Estimates for ideal, clean interfaces

[surrogate r2SCAN+rVV10] cubic BAs(111)B/hexagonal MoS2(0001) interface: ideal work of separation (W_sep) = 0.31 J m-2